Estimates, from a fitted model

# ML-estimated lattice constant a [nm]; ML-estimated bulk modulus [GPa]; ML-estimated melting point [K]; ML-estimated volume per atom [Å³ per atom]
Al1 F6 Fe1 Li1 (P4_2/mnm) | 0.5345, 80, 1100, 10.71
Mo1 O6 Sn1 Zn1 (P312) | 0.4926, 150, 1300, 11.50
SrYFeCuO5 (P4mm) | 0.3853, 120, 1800, 12.19
Cr1 Fe1 N2 (P6_3/mmc) | 0.2749, 230, 1800, 8.97
Al1 Ce1 Mg1 (P-62m) | 0.771, 52, 1200, 25.5
ClO2 (Im-3) | 0.702, 10, 220, 17.28
C4 Cu4 La1 (P4_2/n) | 0.844, 110, 1400, 13.30
Co2 Nd2 O3 Se2 (I4/mmm) | 0.4015, 80, 1700, 16.31
lithium scandium bromide (Fm-3m) | 0.899, 20, 800, 25.1
Ta2Al18Rh3 (Fd-3m) | 0.913, 130, 1500, 15.89
Ti0.2SnRhAu0.8 (F-43m) | 0.741, 140, 1300, 17.94
Li1 O4 Pr1 Ti1 (P4/nmm) | 0.3955, 120, 1800, 12.01
Bi2 V3 (P4/m) | 0.832, 65, 1400, 19.66
Cs1 S10 Sr2 Ta3 (P4/mmm) | 0.5570, 39, 1400, 24.8
Ba3 Eu1 O6 Rh1 (R-3c) | 1.053, 110, 1900, 16.27
BaSn2.9In0.1 (P6_3/mmc) | 0.867, 34, 960, 31.6
Mn1 Sb1 Si1 (P4/nmm) | 0.4297, 71, 1100, 18.67
K2 Sn2 Te3 (R-3m) | 0.638, 17, 860, 37.4
SrScZn3GaO7 (P63mc) | 0.4027, 130, 2000, 12.54
Gd3 K3 O12 Te2 (Ia-3d) | 0.997, 100, 1900, 14.99
Cr1.89Al0.11O3 (R-3c) | 0.5212, 230, 2400, 9.58
MgFe2S0.2Se3.8 (Fd-3m) | 0.949, 49, 1200, 21.8
Ba1 Se18 V13 (R-3) | 0.874, 72, 1600, 19.32
Ca5Al0.15Tl2.85Ru (P6_3/mcm) | 0.979, 43, 1100, 28.1